Learned estimates of DFT results for known or invented materials (not simulated directly):

Calculations on La$_{3}$CuBi$_{2}$ in P4/mmm, no. 123 with ML-r²SCAN yield a smallest eigenvalue of the unscreened plasma frequency tensor of 1.92 eV.

Calculations on ScVFe9Si6 in C2/m with ML-r²SCAN yield a smallest eigenvalue of the unscreened plasma frequency tensor of 1.11 eV.

Calculations on Ca$_{2}$Cu$_{3}$Ag$_{4}$Al in P4mm, no. 99 with ML-r²SCAN yield a smallest eigenvalue of the unscreened plasma frequency tensor of 5.20 eV.

Calculations on TiAl$_{15}$Si$_{4}$ in P4/mmm, no. 123 with ML-r²SCAN yield a smallest eigenvalue of the unscreened plasma frequency tensor of 5.74 eV.

Calculations on TaVCoRu in Pmmm with ML-r²SCAN yield a smallest eigenvalue of the unscreened plasma frequency tensor of 3.44 eV.

Calculations on Ti$_{3}$Al$_{3}$ZnIn$_{2}$IrPt$_{2}$ in P2/m, no. 10 with ML-r²SCAN yield a smallest eigenvalue of the unscreened plasma frequency tensor of 1.91 eV.

With ML-r²SCAN, we obtain for Zr$_{4}$NbFe$_{5}$ in P4/mmm, no. 123 a smallest eigenvalue of the unscreened plasma frequency tensor of 2.56 eV.

With ML-r²SCAN, we obtain for Ba$_{3}$Ca$_{2}$Pd$_{3}$Au$_{9}$ in C2/m, no. 12 a smallest eigenvalue of the unscreened plasma frequency tensor of 2.53 eV.

Calculations on Hf$_{3}$Sc$_{3}$NiBi$_{2}$ in P$\bar{6}$2m, no. 189 with ML-r²SCAN yield a smallest eigenvalue of the unscreened plasma frequency tensor of 1.26 eV.

With ML-r²SCAN, we obtain for CuAl2B in Pnma a smallest eigenvalue of the unscreened plasma frequency tensor of 3.75 eV.

Calculations on ZnPt$_{4}$Ga$_{2}$O in R$\bar{3}$m, no. 166 with ML-r²SCAN yield a smallest eigenvalue of the unscreened plasma frequency tensor of 3.85 eV.

With ML-r²SCAN, we obtain for MgTi$_{2}$Zn$_{2}$ in P4/mbm, no. 127 a smallest eigenvalue of the unscreened plasma frequency tensor of 1.80 eV.